{"compound": "Al2TeO4", "space_group": "I4/m, No. 87", "method": "ML-r2SCAN meta-GGA", "width of the largest phonon bandgap [cm^-1]": 20}
{"compound": "TiSc2BaN4", "space_group": "Cmcm, No. 63", "method": "ML-r2SCAN shifted to the HSE06 gap", "n at 589 nm": 2.94}
{"compound": "Li2Cs2GeO4", "space_group": "P-1, No. 2", "method": "ML-r2SCAN with spin–orbit coupling", "r2SCAN Eg w/ SOC [eV]": 4.45}
{"compound": "Bi4Sc2Mg18Te12S3", "space_group": "P2/c, No. 13", "method": "ML-r2SCAN+rVV10", "me* (DOS) [m_e]": 0.88}
{"compound": "BiLa4AsS2", "space_group": "P2/m, No. 10", "method": "ML-r2SCAN meta-GGA", "CIELAB lightness L*": 60.5}
{"compound": "Er2MgGe2", "space_group": "P4/mbm", "method": "ML-r2SCAN meta-GGA", "longitudinal wave velocity [km s⁻¹]": 4.65}
{"compound": "Ba2NdAlO5", "space_group": "P21", "system": "at 300 K", "method": "ML-r2SCAN meta-GGA", "lattice thermal conductivity κl in the c direction [W/mK]": 0.95}
{"compound": "HfLa3Te4", "space_group": "P-43m, No. 215", "method": "ML-r2SCAN+rVV10", "visible transmittance T_vis at a film thickness of 10 nm [%]": 65.0}
{"compound": "Fe3Ga4Al2La3", "space_group": "C2/m, No. 12", "method": "ML-r2SCAN meta-GGA", "magnetisation μ0M [T]": 0.006}
{"compound": "RhLu4PS2", "space_group": "P2/m, No. 10", "method": "ML-r2SCAN+rVV10", "lowest plasmon excitation energy [eV]": 17.1}
{"compound": "ordered Hf0.25Zr0.75O2", "space_group": "I-42m, No. 121", "system": "H_i center, at the defect's most favorable μ limit", "method": "ML-r2SCAN with HSE06 band edges", "remark": "further charges may be stable", "charge-state +1 formation energy (EF at the VB maximum) [eV]": -1.84}
{"compound": "Si3Sb4", "space_group": "P-43m, No. 215", "method": "ML-r2SCAN shifted to the HSE06 gap", "E_onset (direct absorption, α = 1/μm) [eV]": 0.94}
{"compound": "Bi2Be3P4", "space_group": "C2/c, No. 15", "method": "ML-r2SCAN+rVV10", "optical reflectivity R at 450 nm [%]": 42.5}
{"compound": "LaY3S6", "space_group": "R-3, No. 148", "system": "at T = 300 K", "method": "ML-r2SCAN meta-GGA", "median phonon group velocity (heat-carrying modes) [km s⁻¹]": 2.39}
{"compound": "ZnSiO3 (zinc metasilicate)", "space_group": "R3c, No. 161", "method": "ML-r2SCAN shifted to the HSE06 gap", "E_onset (direct absorption, α = 10/μm) [eV]": 7.01}
{"compound": "Sc2WPt", "space_group": "P4/nmm", "method": "ML-r2SCAN meta-GGA", "E_coh per atom [eV/atom]": 6.02}